Estimates only: a machine-learned model predicted what each named method would give, and no value below is a calculation or measurement. Some random noise has been added.

Entry for a vacancy with four Se on neighbouring lattice sites in Ge with a single Ni interstitial attached: ML-estimated HSE06 neutral-interstitial binding energy = 1.63 eV.
For a system consisting of a pair of adjacent defects in ZnTe (F-43m) comprising the Ni_i defect and one Co atom in an interstitial position, the ML-estimated HSE06 neutral-state binding energy is 1.4 eV.
[ML-estimated r2SCAN] The interface segregation energy for substitutional Zn on the Si site located at the Si(001)/amorphous Zr0.7La0.3O1.85 boundary (remark: an idealized interface; a learned potential made the glass) is about 0.0 eV.
Estimated dopant segregation energy for La (fcc) on Si(001) with one Hf atom in an interstitial position at the interface (remark: an idealized interface) (ML-estimated r2SCAN): -1.5 eV.
Checked the ML-estimated HSE06 pair binding energy for the defect formed when a vacant Si site captures interstitial Fe in SiGe (remark: all defects neutral) and got 2.84 eV.
ML-estimated r2SCAN puts the separation energy per unit area (after relaxation, impurity kept on the side that minimizes the energy) for the Rh(111)/LiTaO3(10-10) (lithium niobate structure) interface with 9.9 atoms/nm² of P (remark: not checked against measurements) at 0.2 J/m².
Evaluating the neutral complex binding energy for the As_O substitutional defect with La on the Zr sublattice as its nearest neighbour in monoclinic ZrO2 with ML-estimated HSE06 gives about 0.23 eV.
At the ML-estimated HSE06 level, the neutral-state binding energy for the nearest-neighbour configuration of Mg occupying one Ti site and Bi substituting for O in TiO2 (P42/mnm) is 4.6 eV.
If ML-estimated HSE06 is used for H substituting for O and the Cu interstitial in adjacent positions in the Al2O3 (R-3c) lattice, the resulting pair binding energy (neutral charge states, negative if unbound) is 4.54 eV.
Note on the Zn interstitial held at a monovacancy with one C substituted in its first shell in germanium: interstitial binding energy (relative to the existing neutral cluster and a distant neutral interstitial, positive if bound) with ML-estimated HSE06 is about 4.8 eV.
With the ML-estimated HSE06 functional, the defect-pair binding energy (all species neutral, positive for attraction) for the nearest-neighbour pair of Ru on a host lattice site and the W_Ge substitutional defect in germanium works out to about 1.1 eV.
The table lists the ML-estimated r2SCAN+rVV10 impurity-modified work of separation for an interface holding Ti at an areal density of 2.1 nm^-2 between Mo(110) and orthorhombic perovskite-type LaScO3(001) (remark: this method failed a lab check: a work of adhesion's change between two substrates) as about 1.8 J/m².
For reference, the ML-estimated HSE06 binding energy (drop in energy from two distant neutral defects to one neutral pair) for a vacant Al site directly beside Hf on the La sublattice in rhombohedral LaAlO3 is 4.40 eV.
The ML-estimated HSE06 defect-pair binding energy (all species neutral, positive for attraction) for an extra H atom between lattice sites adjacent to Co at an interstitial site in Si (Fd-3m) is 1.38 eV.
In ML-estimated r2SCAN+rVV10, the relaxed separation energy per unit area associated with the Mo(110)/tetragonal zirconia-type ZrO2(101) junction incorporating 2.9 atoms of C per square nanometre (remark: this method failed a lab check: a work of adhesion's change between two substrates) is 1.8 J/m2.
For Bi on the Si sublattice at the buried interface of HfGe2-covered Si(110) (remark: an idealized interface), we find the ML-estimated r2SCAN best-site segregation energy to be -1.61 eV.
